Surrogate-model predictions for known or invented materials (not first-principles results):

We ran ML-r2SCAN+rVV10 on bilayer Mn3S4 (remark: this method failed a lab check) and found that its energy per unit area required to separate the layers is 0.434 J/m2.
When bilayer Pd5HfBr2 is calculated with ML-r2SCAN+rVV10 (remark: this method failed a lab check), the energy per unit area required to separate the layers is 0.361 J/m2.